WP2Se7 (P21, #4) was studied in ML-r2SCAN+rVV10, where its Tr(κL)/3 of the isotopically pure material at 300 K (BTE, r2SCAN functional) equals 1.27 W/(m K).

Within ML-r²SCAN, zircon-type VGdO4 (300 K) is found to have an isotopically pure κph of 8.2 W/(m K).

Hf4Au3Na5O12 (P-31c, #163) (temperature: 300) was studied in ML-r²SCAN, where its Tr(κL)/3 of the isotopically pure material at 300 K (BTE, r2SCAN functional) equals 3.6 W/(m K).

Ba3Ga13Sb6As6P3 (Cc) (at 300 K) was studied in ML-r2SCAN+rVV10, where its isotopically pure κph equals 3.3 W/(m K).